A fitted model's guesses for real and hypothetical materials.

| compound | space group | functional | me*[001] [m₀] |
|---|---|---|---|
| NaGdCu2F8 | I222, No. 23 | ML-r²SCAN | 14.6 |
| RbMgInCl6 | P312, No. 149 | ML-r²SCAN+rVV10 | 0.90 |
| Rb2TlP | Imm2, No. 44 | ML-r²SCAN+rVV10 | 1.07 |
| Sr11Fe4O24 | I4_1/a, No. 88 | ML-r²SCAN | 12.1 |
| Am(PbN2)Cl | P2_1/m, No. 11 | ML-r²SCAN | 10.2 |
| MgSc4Al6O16 | C2, No. 5 | ML-r²SCAN | 2.9 |
| CoMo2AsO7 | Pnma | ML-r²SCAN+U | 7.7 |
| CsCuCl2F | I4/mcm, No. 140 | ML-r²SCAN | 3.9 |
| CsAgGa2Br8 | P-3, No. 147 | ML-r²SCAN+rVV10 | 0.46 |
| Ca3BiAs | P6_3/mmc, No. 194 | ML-r²SCAN+rVV10 | 0.134 |
| Ba2Ca4Cr3F24 | C2/c | ML-r²SCAN+U | 16.8 |
| Nb6BCl14 | Cmce, No. 64 | ML-r²SCAN | 9.3 |
| NaLiMnCdWCl12 | P-31c, No. 163 | ML-r²SCAN+U | 6.6 |
| Na4Ti3TcF20 | P3m1, No. 156 | ML-r²SCAN | 33 |
| RbBaLa2P15 | P4/nmm | ML-r²SCAN+rVV10 | 0.92 |
| Dy3FeInSe7 | P6_3, No. 173 | ML-r²SCAN | 1.59 |